TiAl(101) on GeO2(110) (rutile structure); ML-r2SCAN+rVV10 with HSE06 band edges; Φ$_{Bn}$ 0.48 eV
baddeleyite-structured HfO$_{2}$(001)–TiN(001) interface; ML-r2SCAN+rVV10 with HSE06 band edges; Φ$_{Bn}$ 1.23 eV
Ti-terminated CaTiO$_{3}$(010)–Bi(0001) interface; ML-r2SCAN+rVV10 with HSE06 band edges; Φ$_{Bn}$ 0.79 eV
α-cristobalite-structured SiO$_{2}$(001)–Zn(0001) interface; ML-r2SCAN+rVV10 with HSE06 band edges; Φ$_{Bn}$ 3.22 eV
ZnAl$_{2}$O$_{4}$(001)–Cu(111) interface; ML-r2SCAN+rVV10 with HSE06 band edges; Φ$_{Bn}$ 2.64 eV
polar orthorhombic hafnia-structured HfO$_{2}$(100)–Zn(0001) interface; ML-r2SCAN+rVV10 with HSE06 band edges; Φ$_{Bn}$ 1.45 eV
LiF(001)–Ga(010) interface; ML-r2SCAN+rVV10 with HSE06 band edges; Φ$_{Bn}$ 6.44 eV
LaGaO$_{3}$(120)–CuAu(101) interface; ML-r2SCAN+rVV10 with HSE06 band edges; Φ$_{Bn}$ 2.69 eV